| formula | space group | theory | hole mass (along c) [m_e] |
|---|---|---|---|
| GaTeCl | Pmma | ML-r2SCAN+rVV10 | 2.05 |
| Sr$_5$As$_3$F | I4/mcm | ML-r2SCAN+rVV10 | 1.66 |
| Na$_2$HfTiNiS$_6$ | P-31m | ML-DFT (r2SCAN) | 8.5 |
| SrCd$_2$ZnS$_4$ | Cmcm | ML-r2SCAN+rVV10 | 1.00 |
| SrCa2Y3Ag3Se9 | P21/m | ML-DFT (r2SCAN) | 0.78 |
| Tl$_2$AgNbS$_4$ | Fddd | ML-r2SCAN+rVV10 | 2.01 |
| FrNa$_6$CaCd$_3$Ge$_3$Br$_{21}$ | P-3m1 | ML-r2SCAN+rVV10 | 2.24 |
| CsK$_2$LiCl$_4$ | Cmcm | ML-r2SCAN+rVV10 | 5.6 |
| GdLaAg$_2$Se$_4$ | Cmm2 | ML-DFT (r2SCAN) | 0.66 |
| Ba$_5$MgGe$_2$B$_6$PbO$_{20}$ | P-3 | ML-DFT (r2SCAN) | 4.3 |
| DyAlO$_3$ perovskite | - | ML-DFT (r2SCAN) | 3.2 |
| Pa$_3$Zn$_6$TePbF$_{24}$ | Pmc2$_1$ | ML-DFT (r2SCAN) | 26.1 |
| SnH$_{12}$Pt$_8$ClO$_4$F$_5$ | C2 | ML-r2SCAN+rVV10 | 1.79 |
| C4H5ErN2O7S | P21/c | ML-r2SCAN+rVV10 | 2.55 |
| Ac3PrTe2O12 | Cmmm | ML-DFT (r2SCAN) | 3.9 |
| GeOF$_2$ | Pbcm | ML-r2SCAN+rVV10 | 5.7 |
| Nd$_{28}$C$_2$O$_{41}$ | P-1 | ML-DFT (r2SCAN) | 12.7 |
| Ca$_8$Mg$_2$Ga$_{14}$AsP$_{15}$ | R-3m | ML-DFT (r2SCAN) | 0.45 |
| Ca$_2$MnPtO$_6$ | P-3m1 | ML-r2SCAN+U | 2.34 |
| triclinic Bi<sub>4</sub>CeCs<sub>3</sub>FrTe<sub>10</sub> | P1 | ML-r2SCAN+rVV10 | 2.06 |
| ZnTiIn(PO$_4$)$_3$ | R3c | ML-r2SCAN+U | 5.3 |
| KLiSrH$_4$ | Cmcm | ML-DFT (r2SCAN) | 1.09 |
| Zn$_3$TeMo$_2$O$_{12}$ | R-3 | ML-DFT (r2SCAN) | 6.2 |
| WO(PO$_4$) | Pna2$_1$ | ML-r2SCAN+U | 1.47 |
| Rb$_2$Pd$_3$PaS$_6$ | Fmmm | ML-DFT (r2SCAN) | 7.1 |
| NaAgGeBr$_6$ | P312 | ML-r2SCAN+rVV10 | 2.38 |
| NaMn$_2$Cl$_5$ | Cmcm | ML-r2SCAN+U+rVV10 | 4.9 |
| Li$_3$TeS$_3$I | R3m | ML-r2SCAN+rVV10 | 1.71 |
| Rb$_3$Bi$_2$Br$_9$ | P6$_3$/mmc | ML-r2SCAN+U+rVV10 | 1.02 |
| Li$_3$CuGa$_4$S$_8$ | P-4 | ML-DFT (r2SCAN) | 3.4 |
| Rb$_9$HCl$_4$O$_3$ | C2/m | ML-r2SCAN+rVV10 | 21.6 |
| Sr3SiP4 | Pnma | ML-DFT (r2SCAN) | 1.45 |